Machine-learning estimates (not first-principles results)

SnIn2CaP4 (102) (I-42m) by ML-r²SCAN+rVV10 → ionization energy 5.1 eV
Na2Se2O7 (0001) (P-1) by ML-DFT (r2SCAN) → ionization energy 7.6 eV